Approximate values from a learned model:

When LaScPa2O8 [P212121] is calculated with ML-r2SCAN, the effective mass of electrons is 15.8 m0.
When weberite-type TaSm$_{3}$O$_{7}$ [Cmcm] is calculated with ML-r2SCAN, the effective mass of electrons is 1.83 m0.
When triclinic Ga$_{2}$Rb$_{4}$Se$_{5}$ [P-1] is calculated with ML-r²SCAN+rVV10, the effective mass of electrons is 0.36 m0.
We ran ML-r²SCAN+U on monoclinic PdCrSr$_{3}$O$_{7}$ [P2$_{1}$/m] and found that its effective mass of electrons is 5.1 m0.
When tetragonal CuBa$_{2}$TeO$_{6}$ [I4/mmm] is calculated with ML-r2SCAN, the effective mass of electrons is 2.60 m0.
When tetragonal MgSr$_{3}$Cs$_{4}$Sb$_{4}$ [P4$_{2}$/m] is calculated with ML-r²SCAN+rVV10, the effective mass of electrons is 0.38 m0.
We ran ML-r²SCAN+rVV10 on rhombohedral UBi$_{2}$NaS$_{6}$ [R3] and found that its effective mass of electrons is 9.0 m0.
When monoclinic MnAg$_{2}$O$_{2}$ [C2/c] is calculated with ML-r²SCAN+U, the effective mass of electrons is 0.58 m0.
We ran ML-r2SCAN on monoclinic PrP$_{5}$O$_{14}$ [P2$_{1}$/c] and found that its effective mass of electrons is 0.58 m0.
When Cu3BiSeO7 [P63] is calculated with ML-r²SCAN+U, the effective mass of electrons is 1.18 m0.
When MgAgB9O15 [R3c] is calculated with ML-r2SCAN, the effective mass of electrons is 0.74 m0.
When orthorhombic Ac$_{2}$BaH$_{8}$ [Immm] is calculated with ML-r2SCAN, the effective mass of electrons is 0.82 m0.
When Sn2Ni2RbK3F16 [P2/m] is calculated with ML-r2SCAN, the effective mass of electrons is 0.85 m0.
We ran ML-r²SCAN+rVV10 on triclinic C$_{22}$H$_{28}$I$_{2}$Ge$_{4}$Ni [P-1] and found that its effective mass of electrons is 6.8 m0.
When rhombohedral InLa$_{3}$Se$_{6}$ [R3m] is calculated with ML-r²SCAN+rVV10, the effective mass of electrons is 0.50 m0.
We ran ML-r2SCAN on tetragonal ReMnO$_{5}$ [I-4] and found that its effective mass of electrons is 2.71 m0.
We ran ML-r²SCAN+rVV10 on monoclinic C$_{4}$H$_{2}$Br$_{2}$N$_{4}$O$_{2}$ [C2/c] and found that its effective mass of electrons is 5.2 m0.
When HgGaCl3 [P21] is calculated with ML-r²SCAN+rVV10, the effective mass of electrons is 0.71 m0.
We ran ML-r²SCAN+U on orthorhombic Ni$_{3}$ClF$_{5}$ [Cmmm] and found that its effective mass of electrons is 9.6 m0.
We ran ML-r²SCAN+rVV10 on monoclinic Sr$_{15}$Ba$_{5}$Ge$_{4}$P$_{8}$ [C2] and found that its effective mass of electrons is 0.62 m0.
When hexagonal YBaTlBr$_{6}$ [P6$_{3}$/mmc] is calculated with ML-r²SCAN+rVV10, the effective mass of electrons is 1.70 m0.
When trigonal AlZnNaF$_{6}$ [P-31c] is calculated with ML-r2SCAN, the effective mass of electrons is 0.59 m0.
We ran ML-r2SCAN on MgSm2Se4 [Fd-3m] and found that its effective mass of electrons is 0.38 m0.
We ran ML-r2SCAN on orthorhombic CsGeF$_{5}$ [Pca2$_{1}$] and found that its effective mass of electrons is 0.70 m0.
When K2Ca2B2S3O3 [C2/m] is calculated with ML-r2SCAN, the effective mass of electrons is 0.85 m0.
We ran ML-r²SCAN+U on rhombohedral Cu$_{3}$SiO$_{4}$F$_{2}$ [R3] and found that its effective mass of electrons is 13.3 m0.
When orthorhombic CaLi$_{2}$P$_{2}$O$_{7}$ [Pnma] is calculated with ML-r²SCAN+U, the effective mass of electrons is 0.57 m0.
When monoclinic C$_{8}$H$_{5}$F$_{3}$Ag$_{2}$S [P2$_{1}$] is calculated with ML-r²SCAN+rVV10, the effective mass of electrons is 2.45 m0.
When Sc3Ga2BiB2O12 [P2] is calculated with ML-r2SCAN, the effective mass of electrons is 2.22 m0.
When hexagonal YCO$_{3}$F [P-62m] is calculated with ML-r2SCAN, the effective mass of electrons is 2.15 m0.
When rhombohedral Cr$_{2}$BaK$_{2}$O$_{8}$ [R-3m] is calculated with ML-r2SCAN, the effective mass of electrons is 4.7 m0.
When PbPr2Sr5O7 [R-3] is calculated with ML-HSE06+SOC, the effective mass of electrons is 0.57 m0.